A machine-learned model estimated all of the following values to approximate the stated functional; they are not calculations or measurements. Some random noise has been added.

Next is a single Al atom replacing Si and the S_i defect in adjacent positions in the SiGe, ordered as zinc blende (the real alloy is random) lattice (remark: all defects neutral), where ML-estimated HSE06 puts the pair binding energy at 0.83 eV.
In ML-estimated r2SCAN, the solute segregation energy (energy with the dopant at its preferred interface site less that with it in the semiconductor) associated with the H_i defect at the Pd2B/Si(001) interface (remark: an idealized interface) is -1.02 eV.
Within ML-estimated HSE06, the defect-pair binding energy for the nearest-neighbour pair of the Pt_Ti substitutional defect and As occupying one Ti site in TiO2 (P42/mnm) (remark: all defects neutral) comes to 2.5 eV.
The ML-estimated r2SCAN functional places the interface segregation energy (lowest-energy interface site minus semiconductor bulk site) for a substitutional Zn atom placed at the W-on-SiGe(110) interface (remark: an idealized interface) at -0.9 eV.
The ML-estimated r2SCAN functional places the work of adhesion (energy per area to part the interface into relaxed surfaces, leaving the impurity where the energy is lower) for TiN(001) on TiSi2(111) (C49 structure) with 13.1 atoms of H per square nanometre between them (remark: not checked against measurements) at 0.2 J/m2.
With ML-estimated HSE06, the cluster binding energy (isolated neutral vacancy and dopants minus the neutral cluster) for a vacancy with two In and two Ge on neighbouring lattice sites in silicon is 4.6 eV.
In ML-estimated r2SCAN, the dopant segregation energy (best interface site relative to the semiconductor interior, negative if the interface is preferred) associated with the Pt_i defect at the interface of amorphous Ta0.9Nb0.1O2.5 on Si(001) (remark: an idealized interface; a learned potential made the glass) is -0.69 eV.
Next is an interface holding O at 4.8 atoms per nm² between Os(0001) and RuSi(110) (caesium chloride structure) (remark: not checked against measurements), where ML-estimated r2SCAN puts the impurity-modified work of separation at about 1.9 J/m².
Entry for an extra Co atom between lattice sites and one Ru atom in an interstitial position side by side in Si: ML-estimated HSE06 binding energy (separated minus paired, all defects neutral) = 1.1 eV.
Here the pair binding strength (energy by which the neutral pair lies below its separate neutral constituents) for SnO2 (P42/mnm) containing substitutional Na on the Sn site and Te on the O sublattice as nearest neighbours is given by ML-estimated HSE06 as 6.57 eV.
Modelling a pair of adjacent defects in ZrSiO4 (I41/amd) comprising Ru occupying one Si site and the Co interstitial with ML-estimated HSE06, one finds that the neutral-pair binding energy (positive when the pair is more stable than its separate neutral parts) is about 5.4 eV.
The ML-estimated r2SCAN number for the best-site segregation energy (interface minus semiconductor interior) of a single Zr interstitial sitting between the VGe2 (CrSi2 type) film and the SiGe(001) surface (remark: an idealized interface) is about -3.49 eV.
The segregation energy (best interface site versus semiconductor bulk, negative values favour pile-up) for Sn on a host lattice site at the buried interface of Bi (arsenic type)-covered Ge(001) (remark: an idealized interface), according to ML-estimated r2SCAN, is about -0.2 eV.
